Surrogate-model predictions for known or invented materials:

CuCo3Te6 (space group P-31m) was studied in ML-r2SCAN+rVV10, where its predicted band gap equals 0.00 eV.
Within ML-PBEsol+U, CsRb3Mg4Fe2Nb6O24 (space group #160) is found to have a static dielectric constant κ of 34.3.
Within ML-r2SCAN meta-GGA, MgAl2Se4 (space group #12) (at 300 K) is found to have a phonon thermal conductivity of the isotopically pure crystal of 5.8 W/m·K.
Within ML-r2SCAN+U and HSE06, elpasolite Rb2KFeF6 is found to have a static dielectric constant κ of 7.6.